According to ML-r2SCAN with HSE06's shift, amorphous Sn61Mg39 oxide (remark: a learned potential made the glass; this method failed a lab check) has an estimated Tauc gap of 2.75 eV. At the ML-r2SCAN with HSE06's shift level, amorphous 42SnO2-29ZnO-15WO3-14GeO2 (mol%) (remark: a learned potential made the glass; this method failed a lab check) shows an estimated Tauc gap of 3.33 eV. At the ML-r2SCAN with HSE06's shift level, a-Ge14P5Se81 (remark: a learned potential made the glass; this method failed a lab check) shows an estimated Tauc gap of 1.65 eV. According to ML-r2SCAN with HSE06's shift, amorphous 68.2HfO2-15.6Al2O3-16.2TiO2 (mol%) (remark: a learned potential made the glass; this method failed a lab check) has an estimated Tauc gap of 4.32 eV. According to ML-r2SCAN with HSE06's shift, amorphous 31.3B2O3-36.7SiO2-27.2HfO2-4.8La2O3 (mol%) (remark: a learned potential made the glass; this method failed a lab check) has an estimated Tauc gap of 6.40 eV. At the ML-r2SCAN with HSE06's shift level, a-Hf0.56Al0.44O1.273N0.338 (remark: a learned potential made the glass; this method failed a lab check) shows an estimated Tauc gap of 4.20 eV. At the ML-r2SCAN with HSE06's shift level, a-Ga56P44 (remark: a learned potential made the glass; this method failed a lab check) shows an estimated Tauc gap of 1.73 eV. At the ML-r2SCAN with HSE06's shift level, amorphous 43.1GeO2-36.9TiO2-17.4SiO2-2.6Nb2O5 (mol%) (remark: a learned potential made the glass; this method failed a lab check) shows an estimated Tauc gap of 4.62 eV. According to ML-r2SCAN with HSE06's shift, a-As26Ge8S60Se6 (remark: a learned potential made the glass; this method failed a lab check) has an estimated Tauc gap of 2.20 eV. According to ML-r2SCAN with HSE06's shift, amorphous 65.8SiO2-15.4Sc2O3-10.7B2O3-8.1Al2O3 (mol%) (remark: a learned potential made the glass; this method failed a lab check) has an estimated Tauc gap of 6.21 eV. At the ML-r2SCAN with HSE06's shift level, amorphous Al45Hf42Sr13 oxynitride with 50% N (remark: a learned potential made the glass; this method failed a lab check) shows an estimated Tauc gap of 3.64 eV. At the ML-r2SCAN with HSE06's shift level, amorphous 33.3B2O3-58.2SiO2-8.5Nb2O5 (mol%) (remark: a learned potential made the glass; this method failed a lab check) shows an estimated Tauc gap of 5.11 eV.